Estimates, from a fitted model

ML-estimated dielectric constant:
NaTi2BiS6 | 42.9
SnW3O8 | 27.0
NaBaPO4 (Cmcm) | 10.2
Sr0.06Ba1.94YbNbCe0.018O6.036 | 34.7
NTiAlO6 | 9.9
Nb2Se3O14 | 16.1
LiZnSbO4 | 10.5
Ba6Si9SO26 | 7.9
Ca3ZnNdB3O10 | 11.5
Co4GaLa3O10 | 21.6
PbZr0.3Ir0.7O3 (lead zirconium iridium oxide) | 48.5
C2O3 | 3.44
Ba2EuTaO6 (barium europium tantalum oxide) | 36.1
SiV4S8 | 12.6
Ba2HoNbCe0.0162Y0.0018O6.036 (Fm-3m) | 40.5
Mg2W3O8 (magnesium tungsten oxide) | 12.3
BMnO3 | 9.3
Nd3GdGa4O12 (neodymium gadolinium gallium oxide) | 20.0
Ca0.2Sr0.8MnO3 (calcium strontium manganese oxide) | 43.2
Ca2Ti(SiTe4)2 | 22.3
Ba3SbAs | 24.2
AgLaS2O8 | 9.9
Na2ZrTeO6 (R3) | 22.0
Ag10Ge2O9 | 9.0
Dy2NiSnO6 (dysprosium nickel tin oxide) | 15.7
KH5Te2N2O6 | 7.7
HoFe3B4O12 | 14.4
Rb2(N3)I | 5.9
K2MgO4Ti | 8.5
TeBr4 | 8.7
Hf3ZrO8 (hafnium zirconium oxide) | 21.4
RbCrSiS4 | 8.9